{"formula": "monoclinic rubidium thorium technetium nitride (RbThTcN4)", "sg": "P21/m", "xc": "ML-r²SCAN+SOC", "conduction-electron spin splitting [meV]": 0.0}